Properties predicted by machine learning for real and hypothetical materials.

Task: estimate the ML-r2SCAN+U result for Sc3MgO [Pm-3m, cubic].
Answer: G 66 GPa

Task: estimate the ML-r²SCAN result for ScCoIrZn [F-43m].
Answer: G 55 GPa

Q: What does ML-r²SCAN give for Cs2AlCdF6 [P1, triclinic]?
A: The G is 15 GPa.

Task: estimate the ML-r²SCAN result for GaFe2Ge55 [P-1, triclinic].
Answer: G 48 GPa

Q: What does ML-r²SCAN give for SrRh6P4 [P-6m2, hexagonal]?
A: The G is 77 GPa.

Q: What does ML-r²SCAN give for Sc3N2Se [P63/mmc]?
A: The G is 113 GPa.

Task: estimate the ML-GGA-PBEsol result for NaAuP [R-3m].
Answer: G 18 GPa

Task: estimate the ML-r²SCAN result for SmHf4N3 [P6_3/mmc, hexagonal].
Answer: G 113 GPa

Task: estimate the ML-r²SCAN result for Ba2NaSn2P3O12 [P2_1/c, monoclinic].
Answer: G 21 GPa

Task: estimate the ML-r²SCAN result for PbTi9O20 [C2/m, monoclinic].
Answer: G 78 GPa

Task: estimate the ML-r²SCAN result for HfTa2 [P-3m1, trigonal].
Answer: G 47 GPa

Task: estimate the ML-r²SCAN result for V5Ge4 [P1, triclinic].
Answer: G 80 GPa

Task: estimate the ML-r²SCAN result for MgTaP2 [P4/mmm, tetragonal].
Answer: G 81 GPa

Task: estimate the ML-r²SCAN result for ErIr2Al [P6_3/mmc, hexagonal].
Answer: G 58 GPa

Task: estimate the ML-r²SCAN result for Sc4RuSrGe2 [P-1, triclinic].
Answer: G 34 GPa

Q: What does ML-r²SCAN give for Ti5Al2 [C2/m, monoclinic]?
A: The G is 61 GPa.

Q: What does ML-r²SCAN give for Cu2Ti6O6N3 [P-31m]?
A: The G is 63 GPa.

Task: estimate the ML-GGA-PBEsol result for ScTa2C3 [P-6m2, hexagonal].
Answer: G 193 GPa

Task: estimate the ML-r²SCAN result for ZrSi4Zn [F-43m].
Answer: G 40 GPa

Q: What does ML-r2SCAN+rVV10 give for Li2Se2O7 [P-1, triclinic]?
A: The G is 20 GPa.

Task: estimate the ML-r2SCAN+rVV10 result for NaZnSnPS [Cc, monoclinic].
Answer: G 23 GPa

Q: What does ML-r2SCAN+U give for RaTiV3O8 [C2/m, monoclinic]?
A: The G is 51 GPa.

Task: estimate the ML-r²SCAN result for Na3PaO4 [P4/m].
Answer: G 41 GPa

Q: What does ML-r2SCAN+rVV10 give for Sr5As3F [P-4b2]?
A: The G is 25 GPa.

Q: What does ML-r2SCAN+rVV10 give for Ce16Te9C4S3 [Pmmm, orthorhombic]?
A: The G is 38 GPa.

Task: estimate the ML-r²SCAN result for Al2Zn17In7Pd12 [P-42m, tetragonal].
Answer: G 37 GPa

Q: What does ML-r2SCAN+rVV10 give for Na2Te4O2S2·2H2O [P2_1/c, monoclinic]?
A: The G is 13 GPa.

Q: What does ML-r²SCAN give for YGeSbO6 [P4_2nm, tetragonal]?
A: The G is 95 GPa.

Task: estimate the ML-r²SCAN result for HfTiSb2 [P-3m1].
Answer: G 54 GPa

Task: estimate the ML-r²SCAN result for Sc2ZrS [R3m].
Answer: G 43 GPa

Task: estimate the ML-r²SCAN result for PtScCrO4 [Cmcm, orthorhombic].
Answer: G 66 GPa

Q: What does ML-r2SCAN+rVV10 give for CdGeTe2 [R3m, rhombohedral]?
A: The G is 15 GPa.